Estimated by a model fitted to DFT

Hf0.5Zr0.5O2 in hafnia's polar orthorhombic form, with Hf and Zr in alternate (001) planes, substitutional Na on the Zr site adjacent to Be at a site normally held by Hf
functional: ML-HSE06
remark: shallow levels aren't counted
+1/0 charge-state transition energy above the VBM: 0.78 eV